Surrogate-model predictions

We ran estimated r2SCAN+rVV10 on the cubic YPt₃(110)/orthorhombic Bi₂TeO₅(100) interface (remark: this method failed a lab check: work of separation) and found that its work of separation per unit area is 1.47 J/m².
We ran estimated r2SCAN+rVV10 on the tetragonal Pd₄Se(001)/orthorhombic Ba₂ZnBi₂(010) interface (remark: this method failed a lab check: work of separation) and found that its work of separation per unit area is 2.09 J/m².
We ran estimated r2SCAN+rVV10 on the fcc Pt(100)/cubic AgBr(110) interface (remark: this method failed a lab check: work of separation) and found that its work of separation per unit area is 1.52 J/m².
We ran estimated r2SCAN+rVV10 on the cubic LiCl(100)/rhombohedral BaNiF₆(101̄0) interface and found that its work of separation per unit area is 0.32 J/m².
We ran estimated r2SCAN+rVV10 on the hexagonal NbSe₂(0001)/rhombohedral ZrCl₂(0001) interface (remark: this method failed a lab check: work of separation) and found that its work of separation per unit area is 0.37 J/m².
We ran estimated r2SCAN+rVV10 on the zinc-blende ZnTe(100)/trigonal SrMg₂N₂(0001) interface and found that its work of separation per unit area is 0.9 J/m².
We ran estimated r2SCAN+rVV10 on the orthorhombic BaMgF₄(010)/tetragonal Ba₂ZnN₂(110) interface and found that its work of separation per unit area is 0.58 J/m².
We ran estimated r2SCAN+rVV10 on the marcasite-type NiSb₂(101)/cubic Na₂Se(110) interface (remark: this method failed a lab check: work of separation) and found that its work of separation per unit area is 0.5 J/m².
When the orthorhombic CrB(010)/B2 TiRe(100) interface is calculated with estimated r2SCAN+rVV10, the work of separation per unit area is 5.72 J/m².
When the NaCl-type HoS(100)/hexagonal Hf₅Si₃(101̄0) interface is calculated with estimated r2SCAN+rVV10, the work of separation per unit area is 2.22 J/m².
When the B2 HoRh(110)/tetragonal Sn(110) interface is calculated with estimated r2SCAN+rVV10, the work of separation per unit area is 2.24 J/m².
We ran estimated r2SCAN+rVV10 on the fcc Rh(111)/tetragonal W₅Si₃(101) interface and found that its work of separation per unit area is 5.36 J/m².